{"compound": "ScMgSbTe", "space_group": "P4/mmm", "method": "ML-r2SCAN, from the Fermi surface", "⟨ωp⟩ [eV]": 2.03}